A fitted model's guesses for known or invented materials (not simulated directly).

## NaSn4(PS4)3 in R3c, at 300 K
ML-r²SCAN results
phonon thermal conductivity of the isotopically pure crystal: 0.42 W/m·K